| formula | symmetry | method | result |
|---|---|---|---|
| La₂Ba₃Sb₄ | Pnma | ML-r2SCAN+rVV10 and r2SCAN | elastic constant C66 20.0 GPa |
| FeMgScLa | P4mm | ML-r²SCAN | d ln M/d ln V 1.12 |
| Ta₄Re₂N₃P₃ | I4₁/amd | ML-r²SCAN | √⟨v_F²⟩ 5.13 ×10⁵ m/s |
| AgSrGe₂ | Cmcm | ML-r²SCAN | solar absorptance α_s (opaque) 45.2 % |
| ZnTeO₄ | P2/c | ML-DD-r2SCANH with spin-orbit coupling | lowest direct band-to-band transition energy minus band gap in DD-r2SCANH 0.027 eV |
| ZrCrAgO₄(110) surface | Imma | ML-r²SCAN | estimated band gap at the surface 1.70 eV |
| AlMg₁₂Ag₃ | P4/mmm | ML-r²SCAN | E_coh 2.07 eV atom⁻¹ |
| RhIrFeInF₁₂ | R-3 | ML-r2SCAN+U | vibrational free energy F_vib at T = 50 K 54.7 meV/atom |
| Al₅Ag₄CuSr₂ | Amm2 | ML-r²SCAN | volume-normalised absorption cross-section of a small spherical particle in water over 400–700 nm 14.8 μm²/μm³ |
| Ca2LaS3 | P-3m1 | ML-r2SCAN+rVV10 | minimum unscreened ħω_p over polarizations 1.07 eV |
| NiB(110) on top of ZnSe(110) | - | ML-r2SCAN+rVV10 | minimum interfacial distance 2.19 Å |
| Rh₂RuMoSn₇Fe₄Ca₃ | C2 | ML-r²SCAN | 633 nm reflectance 50.6 % |
| Ag18Ir3Pd3S3O31 | P4mm | ML-r²SCAN | width of the largest phonon bandgap 188 cm^-1 |
| Ba2NiPdN | P4/mmm | ML-r²SCAN | daylight transmittance of a 10 nm film 32.1 % |
| La(SH)2Cl | P21/m | ML-r²SCAN | ΔE to next CB 0.32 eV |
| NbRbSi₃O₉ | P-6c2 | ML-r²SCAN | highest figure of merit for piezoelectric energy harvesting 0.00 GPa |